However they are worded, all statements below give machine-learned estimates of the named method's results, not calculations or measurements. Some random noise has been added.

When TeO2 (101) (paratellurite type) coated with Pt (001), with 10.0 atoms of S per square nanometre at the boundary (remark: not checked against measurements) is treated with ML-predicted r²SCAN, the relaxed separation energy per unit area is about 0.0 J m⁻².
The relaxed work of separation for Pb (111) bonded to NaCl (110) (rock salt type) with B at 0.80 monolayer coverage in between (remark: this method failed a lab check: a work of adhesion's change between two substrates), according to ML-predicted r2SCAN+rVV10, is 0.29 J m⁻².
The table lists the ML-predicted r²SCAN dopant segregation energy (positive if the dopant prefers the semiconductor interior to every interface site) for the Ti5Si3 (Mn5Si3 type)/Ge (100) interface with a substitutional Al atom (remark: an idealized interface) as about -0.64 eV.
For the work of adhesion (energy per area to part the interface into relaxed surfaces, leaving the impurity where the energy is lower) for Pt (111) in contact with HfO2 (101) (tetragonal zirconia structure) across an interface containing 0.71 ML of O (remark: not checked against measurements), the ML-predicted r²SCAN value is about 0.0 J m⁻².
For P substituting for Si at an interface site in the YCu5 (relaxed from COD 2106139)/Si (110) stack (remark: an idealized interface), ML-predicted r²SCAN gives the segregation energy per dopant atom as -1.73 eV.
The ML-predicted r2SCAN+rVV10 result for the separation energy per unit area (after relaxation, impurity kept on the side that minimizes the energy) of an interface holding 1.1e15 B atoms per square centimetre between Ag (001) and Si-terminated V3Si (111) (A15 type) (remark: this method has passed no lab check, and failed one on pairs that react) is 2.0 J m⁻².
Using ML-predicted HSE06, we find that the E_bind for neutral defects (energy cost of separating the pair) for the chlorine–selenium complex (Cl_i–Se_P) in GaP is 1.6 eV.
[ML-predicted HSE06] The trapping energy (energy released when the neutral cluster binds one more neutral interstitial) for Si (silicon) containing a single Li interstitial attached to a vacancy decorated with one Zn on adjacent substitutional sites is about 1.5 eV.
Note that the ML-predicted HSE06 trap binding energy (last interstitial only, all species neutral, positive if trapped) for the defect in diamond cubic Si made by adding a single Sc interstitial to the vacancy-dopant cluster BeV is 4.2 eV.
The table lists the ML-predicted HSE06 interstitial trapping energy (energy before capture minus energy after, neutral charge states throughout) for a single Co interstitial added to the vacancy-dopant cluster S4V in elemental silicon as about 0.73 eV.
For interstitial O at the junction of YB2 and Si (111) (remark: an idealized interface), we find the ML-predicted r²SCAN segregation energy (energy change on moving the dopant from inside the semiconductor to its most stable interface site) to be -1.9 eV.
For the binding energy (positive if they attract) (between neutral defects) for an aluminum interstitial next to a tantalum substitutional on silicon (Al_i–Ta_Si) in zinc-blende SiGe (an ordered alloy), the ML-predicted HSE06 value is 1.56 eV.
For vanadium on Si's site next to interstitial Zr in zinc-blende SiGe (F-43m, an ordered alloy), the ML-predicted HSE06 binding energy of the complex (neutral defects, > 0 is attractive) is 1.83 eV.
ML-predicted HSE06 predicts the interstitial detachment energy (cost of moving the added interstitial far from the cluster, all species neutral) for Ta at an interstitial site added to the vacancy-dopant cluster Al3V in diamond-cubic Ge (Fd-3m) to be 2.15 eV.
